Neural-network predictions

- monoclinic TiO<sub>2</sub> in P2<sub>1</sub>/c, neutral oxygen vacancy, O-rich: ML-r2SCAN formation energy 4.9 eV
- triclinic GdAsSe<sub>3</sub>S in P-1: ML-r²SCAN+rVV10 hole effective mass 1.3 mₑ
- B(11-20) on ScAl<sub>3</sub>(110): ML-r²SCAN+rVV10 (remark: this method failed a lab check) work of separation per unit area 3.0 J/m2
- Zr<sub>3</sub>Pt in contact with HfO<sub>2</sub>, with 7 O/nm² at the interface: ML-r2SCAN (remark: a learned potential made the glass; this method failed a lab check) metal gate effective work function 3.5 eV